{"formula": "Sn10Ag4LuNdTe16", "sg": "P-3m1", "case": "(01-11) surface plane", "xc": "ML-r²SCAN", "adsorption energy of F by r2SCAN [eV]": -0.77}
{"formula": "Ga2NiLa6", "sg": "P-62m", "case": "(10-11) surface plane", "xc": "an ML model of the study of adsorption in HSE06 (starting from r2SCAN's structures)", "adsorption energy of H by HSE06 [eV]": -0.99}
{"formula": "Bi3LaS8", "sg": "P6322", "case": "(11-21) surface plane", "xc": "ML-r²SCAN", "adsorption energy of O by r2SCAN [eV]": 0.86}
{"formula": "Zr6Fe51SiNi4", "sg": "P63/mmc", "case": "(10-10) surface plane", "xc": "ML-r²SCAN", "adsorption energy of N by r2SCAN [eV]": -2.35}
{"formula": "V3SbTe2", "sg": "Cmcm", "case": "(010) surface plane", "xc": "ML-RPBE", "adsorption energy of HCOO by RPBE [eV]": -1.34}
{"formula": "HfYSi2", "sg": "Amm2", "case": "(001) surface plane", "xc": "an ML model of the study of adsorption in HSE06 (starting from r2SCAN+rVV10's structures)", "adsorption energy of CO by HSE06 [eV]": -1.80}
{"formula": "AlLa4Ge3", "sg": "Pmm2", "case": "(001) surface plane", "xc": "an ML model of the study of adsorption in HSE06+D4 (starting from r2SCAN's structures)", "adsorption energy of O by HSE06+D4 [eV]": -2.00}
{"formula": "ThLa2B6O3", "sg": "R-3m", "case": "(0001) surface plane", "xc": "an ML model of the study of adsorption in HSE06+D4 (starting from r2SCAN's structures)", "adsorption energy of O by HSE06+D4 [eV]": -2.04}